Estimates, from a fitted model

# ML-estimated resistivity ρ [μΩ cm]
EuFe₂As₁.₂P₀.₈ | 315
Ti2Sn0.92Ge0.08C | 28.4
Nb3Ge2 | 76
YGa₂Co₂ | 42.9
Sc7Sn | 131
Pr₂₁Rh₈Bi₇C₁₂ | 202
Rh0.62Fe0.6Te2 | 204
ZrIr₀.₇Gd₀.₃Si | 129